Learned estimates of DFT results for possibly hypothetical materials (not calculations):

We ran ML-r2SCAN on Ti₄NbGa₃Sn₄B₁₂ [#187] and found that its plasma energy ħω_p is 4.26 eV.
When CrFe3Re6Ru2Au4 [Imm2] is calculated with ML-r2SCAN, the plasma energy ħω_p is 2.67 eV.